All values below are estimates from a machine-learned model of what the named method would give, not calculations or measurements. Some random noise has been added.

With exchange and correlation described by ML-HSE, the binding energy E<sub>b</sub> (> 0 is attractive) for neutral pair from neutral constituents for the (Ta<sub>i</sub> + V<sub>O</sub>) complex in baddeleyite (ZrO<sub>2</sub>) is 0.9 eV.
The ML-HSE complex binding energy for neutral pair from neutral constituents (energy cost of separating the pair) for the Mg_Hf-Nb_i complex in hafnon (HfSiO4) is about 7.9 eV.
This section concerns an O self-interstitial next to vanadium on the Ce site in ceria (CeO2), whose binding energy (neutral defects, energy released on pairing) in ML-HSE is 3.0 eV.
For reference, the ML-HSE binding energy (positive if they attract) (between neutral defects) for the Bi_Y–Ta_i center in cubic Y2O3 (Ia-3) is about 2.24 eV.
The ML-HSE functional places the binding energy (energy released on pairing) for neutral pair from neutral constituents for Pt substituting for Hf paired with As substituting for Zr in monoclinic HfZrO4 (No. 7, alloy with ordered site occupancy) at 4.2 eV.
Note on Cl on Te's site next to interstitial Mn in ZnTe (F-43m): binding energy (neutral defects, > 0 is attractive) with ML-HSE is 0.85 eV.
When a vacancy of S next to Pd on Zn's site in zinc-blende ZnS (F-43m) is treated with ML-HSE, the binding energy (positive if they attract) (between neutral defects) is about 2.4 eV.
Here the binding energy (positive if they attract) (between neutral defects) for a defect pair of a substitutional manganese impurity at the scandium site and a vacancy on the scandium sublattice (Mn_{Sc}–V_{Sc}) in C-type Sc2O3 is given by ML-HSE as 1.5 eV.
If you need the binding energy (positive if they attract) (between neutral defects) for the Li(Al)–F(O) center in alpha-alumina (No. 167), ML-HSE gives 7.01 eV.
If ML-HSE is used for As on Si's site next to interstitial Mn in Si2N2O (Cmc21), the resulting pair binding energy for neutral defects (positive means attraction) is about 1.9 eV.
This section concerns the complex formed by H incorporated on the S sublattice and interstitial Fe in 2H-molybdenum disulphide, whose pair binding energy for neutral defects (positive means attraction) in ML-HSE is 0.8 eV.
Based on ML-HSE, the binding energy (positive if bound) for neutral pair from neutral constituents for the complex formed by a S vacancy and a C substitutional on Zn in cubic zinc sulfide is estimated at 1.4 eV.
ML-HSE | Al in an interstitial position neighboring Mn in an interstitial position (Alᵢ–Mnᵢ) in cadmium telluride | E_bind (neutral defects, > 0 is attractive) | about 2.45 eV
Within the ML-HSE approximation, the pairing energy (neutral defects, positive = bound) for a defect pair of the Ga vacancy and vanadium incorporated on the Ga sublattice in GaP takes the value 1.91 eV.
